Estimates, from a fitted model

# ML-estimated band gap [eV]; ML-estimated thermal conductivity κ [W/(m K)]
KNb2PS10: 1.84 1.37
Sm0.9Nd0.1B66: 0.83 54
CeV2Bi0.95Y0.05O8: 1.74 1.70
CaNd2Se5O14: 4.49 1.22
GaAs0.99Bi0.01: 1.29 24.1
ZnH5B2Al: 4.05 2.79
CrCuTe0.48Se0.52O: 0.92 1.38
EuSiS3: 2.36 1.50
Ho3CuTe2Sb2: 0.50 1.36
BaNaSbO3: 3.28 1.30
Si(Bi3S5)4: 1.36 0.62
TiGd4Se4S0.02O3.98: 0.32 1.59
orthorhombic LiGe0.06Sn1.94N3 (No. 36): 2.08 16.1
B2Te3: 1.58 6.7
Rb2SmTa2S7: 1.38 0.78
NaLaAl4S8: 3.45 1.03